Approximate values: calculated results with some random noise added.

Using approximate r²SCAN, we find that the [1 0 0] migration barrier for Pt hopping between interstitial positions in monoclinic ordered Hf₀.₅Zr₀.₅O₂ (Pc, ordered ferroelectric, net charge 0) is about 1.1 eV.
At the approximate r2SCAN with hybrid band edges level, the CBO (B₂O₃ − MoTe₂) for an amorphous boron oxide gate dielectric on 1L-MoTe₂ (remark: a learned potential made the glass; this method failed its lab check) is about 3.27 eV.
Approximate r²SCAN | V_{Al}-mediated Zn_{Al} diffusion in monoclinic Al₂O₃ (alumina) (C2/m, θ-phase, net charge -4) (remark: The guest and the vacancy have formal charges of one sign, so they may repel, and be kept together only by the definition) | three-dimensional diffusion barrier (upper limit) | 3.0 eV
The VBO (SrGeO₃ − K₀.₅Na₀.₅TaO₃) that approximate dielectric-dependent hybrid + SOC assigns to the strontium germanate/Na₀.₅K₀.₅TaO₃ interface (substrate: SrTiO₃(001)) is 0.57 eV.
Within the approximate HSE06 approximation, the ΔE for solute transfer (bulk GaAs → bulk In₀.₂₅Ga₀.₇₅As) for the hydrogen interstitial at the interface between In₀.₂₅Ga₀.₇₅As and the GaAs(001) substrate (2D concentration of 1.56×10¹⁴ atoms per cm²) takes the value -0.08 eV.
For the segregation energy E_seg from the Al₀.₂₅Ga₀.₇₅N interior for the Te-on-N substitutional defect at the interface of Al₀.₂₅Ga₀.₇₅N on (0001)-oriented GaN (2D concentration of 2.85×10¹⁴ atoms per cm²), the approximate HSE06 value is about -0.2 eV.
For a Σ11(113) Rh grain boundary with Si segregated to interstitial site 1, approximate r²SCAN gives the grain boundary segregation energy per defect as about -0.01 eV.
In the approximate r2SCAN (VASP, relaxed, spin orbit: False) description of the Sn-doped a-Ti₀.₆₂Si₀.₃₈/Si contact (sample 2, dopant on Si site 11 in the film, coordination 6 Ti + 2 Si), the E_seg relative to the bulk is 0.53 eV.
This section concerns amorphous hafnium oxide covered by crystalline Nb₃Re (remark: a learned potential made the glass), whose work per unit area to separate the interface without relaxation in approximate r²SCAN is 2.89 J m-2.
The approximate PBE0 prediction for the binding energy of the complex (Ca_{Al}′ + N_{O}• → (Ca_{Al}-N_{O})×, isolated defects minus complex) of Ca on Al's site next to N on O's site in alpha-Al2O3 (R-3c) is 0.74 eV.
Going by approximate HSE06, the metastable (1-/2-) charge transition level below the CBM for interstitial H next to interstitial H in monoclinic ZrO2 (P21/c) should be 1.66 eV.
